Surrogate-model predictions

Task: estimate the ML-estimated r2SCAN+rVV10 result for BiInO₃(010) covered by tetragonal GeO₂(110).
Answer: work of separation 2.11 J/m²

Q: What does ML-estimated r2SCAN+rVV10 give for P63/mmc Cr2AlC(0001) on P4/mmm MnPt(001)?
A: The work of separation is 5.1 J/m².

Q: What does ML-estimated r2SCAN+rVV10 give for Pm-3m TbHg(100) on Fm-3m HfN(100)?
A: The work of separation is 2.42 J/m².

Q: What does ML-estimated r2SCAN+rVV10 give for Co₂FeGa(100) covered by ZrTe₂(0001)?
A: The work of separation is 1.38 J/m².

Q: What does ML-estimated r2SCAN+rVV10 give for P6/mmm ZrB2(0001) on Pnma LaCrO3(100) (remark: this method failed a lab check: work of separation)?
A: The work of separation is 3.46 J/m².

Q: What does ML-estimated r2SCAN+rVV10 give for Ti₅Al₂C₃(0001) covered by TaMoN(001)?
A: The work of separation is 3.54 J/m².

Q: What does ML-estimated r2SCAN+rVV10 give for InP(111)B covered by Hf(0001) (remark: this method failed a lab check: work of separation)?
A: The work of separation is 3.25 J/m².

Task: estimate the ML-estimated r2SCAN+rVV10 result for TiSe(10-10) covered by SrSn(010).
Answer: work of separation 0.6 J/m²

Q: What does ML-estimated r2SCAN+rVV10 give for TiSi₂(001) (Fddd) covered by Pd₂Si(0001)?
A: The work of separation is 3.2 J/m².

Task: estimate the ML-estimated r2SCAN+rVV10 result for CuInSe₂(101) covered by PbS(110).
Answer: work of separation 0.54 J/m²

Task: estimate the ML-estimated r2SCAN+rVV10 result for hexagonal MoTe₂(0001) covered by LaS(100) (remark: this method failed a lab check: work of separation).
Answer: work of separation 0.8 J/m²

Q: What does ML-estimated r2SCAN+rVV10 give for Co₂B(101) covered by PtSn(10-11)?
A: The work of separation is 3.15 J/m².

Q: What does ML-estimated r2SCAN+rVV10 give for rhombohedral CuAlO₂(01-12) covered by NiFe₂O₄(100) [spinel (110)]?
A: The work of separation is 1.37 J/m².

Task: estimate the ML-estimated r2SCAN+rVV10 result for V₃Sb(110) covered by HfTe₂(0001).
Answer: work of separation 2.23 J/m²

Q: What does ML-estimated r2SCAN+rVV10 give for P63/mmc Ti2GaN(0001) on Pm-3m LaSn3(111)?
A: The work of separation is 3.24 J/m².

Task: estimate the ML-estimated r2SCAN+rVV10 result for NdCd(100) covered by ScB₁₂(100).
Answer: work of separation 4.17 J/m²